Estimated by a model fitted to DFT

1. cubic NiSi2(110) on a trigonal Sb2Te(0001) substrate: ML-estimated r2SCAN+rVV10 interfacial work of separation 0.69 J/m^2
2. tetragonal Zr5Te4(100) on a cubic GaN(110) substrate: ML-estimated r2SCAN+rVV10 (remark: this method failed a lab check: work of separation) interfacial work of separation 0.67 J/m^2
3. tetragonal Zr2Ni(101) on a trigonal Ti6O(0001) substrate: ML-estimated r2SCAN+rVV10 interfacial work of separation 3.8 J/m^2
4. cubic Ca(110) on an orthorhombic K2PtS2(011) substrate: ML-estimated r2SCAN+rVV10 (remark: this method failed a lab check: work of separation) interfacial work of separation 0.58 J/m^2
5. Pa-3 PdAs2(110) on Fm-3m Ni(111): ML-estimated r2SCAN+rVV10 interfacial work of separation 2.65 J/m^2
6. cubic Si(100) on a tetragonal Cu2CdGeTe4(001) substrate: ML-estimated r2SCAN+rVV10 interfacial work of separation 1.31 J/m^2
7. rhombohedral Sr2NBr(10-14) on an orthorhombic Sb2Se3(101) substrate: ML-estimated r2SCAN+rVV10 interfacial work of separation 0.76 J/m^2
8. R-3c Ni3C(01-12) on Im-3m Ra(110): ML-estimated r2SCAN+rVV10 interfacial work of separation 2.1 J/m^2
9. cubic YMg(111) on a hexagonal K3P(0001) substrate: ML-estimated r2SCAN+rVV10 (remark: this method failed a lab check: work of separation) interfacial work of separation 1.24 J/m^2
10. Fe(110)–Ga2O3(100) (β-gallia structure) interface: ML-estimated r2SCAN+rVV10 (remark: this method failed a lab check: a work of adhesion's change between two substrates) interfacial work of separation 1.39 J/m^2
11. Ccce AuSn4(010) on Fd-3m LaRh2(111): ML-estimated r2SCAN+rVV10 interfacial work of separation 2.77 J/m^2
12. cubic Na(110) on a cubic PbS(100) substrate: ML-estimated r2SCAN+rVV10 (remark: this method failed a lab check: work of separation) interfacial work of separation 0.58 J/m^2